NiGeSi2 (No. 12) by ML-r2SCAN meta-GGA => mass density 4.97 g/cm^3
Sc3PS3 (No. 214) by ML-r2SCAN+rVV10 => Young's modulus (Y) 121 GPa
Fm-3m chromium nitride (100) covered by Fm-3m yttrium dodecaboride (100) by ML-r2SCAN+rVV10 => interface dipole 1.31 eV
ScSiBi2SO9 (No. 5) by ML-r2SCAN meta-GGA => highest Γ-point LO phonon wavenumber 1088 cm-1
Ga3LuO6 (No. 29) by ML-r2SCAN meta-GGA => intensity of the strongest IR band 860 km/mol
TaCrCo14 (P4/mmm) by ML-r2SCAN meta-GGA => spin-orbit-corrected cohesive energy E_coh 4.69 eV atom⁻¹
PaYS4 (No. 12) by ML-r2SCAN+rVV10 => splitting between the lowest and second-lowest conduction bands 0.11 eV
AlNi2Sc6 (No. 71) by ML-r2SCAN meta-GGA => universal anisotropy index A^U 0.124